We used a machine-learned model to estimate what the named method would give for every value below; these are not calculations or measurements. Some random noise has been added.

We report the estimated DFT-HSE06 trap binding energy (last interstitial only, all species neutral, positive if trapped) for interstitial Mn bound to a complex of one vacancy and two B on adjoining lattice sites in Si as about 3.86 eV.
Note that the estimated DFT-HSE06 stepwise interstitial binding energy for the defect in diamond cubic Si (Fd-3m) made by adding O at an interstitial site to a monovacancy with two Se substituted in its first shell (remark: all defects neutral) is about 2.5 eV.
Applied to B on Ge's site next to interstitial Al in zinc-blende SiGe (F-43m, an ordered alloy), estimated DFT-HSE06 gives the E_bind (neutral pair from neutral constituents, energy cost of separating the pair) as 1.4 eV.
Density functional theory with estimated DFT-HSE06 puts the E<sub>b</sub> for neutral defects (positive if bound) for a Cu–F defect pair (Cu<sub>Si</sub>–F<sub>Si</sub>) in diamond cubic elemental silicon at 2.06 eV.
